Estimated by a model fitted to DFT

surrogate HSE06 run on monoclinic HfO2 (P21/c), nearest-neighbor pair of an extra, interstitial nitrogen atom and a Co_i interstitial (remark: shallow levels aren't counted) finished: distance of the -2/-3 level below the conduction band = 0.8 eV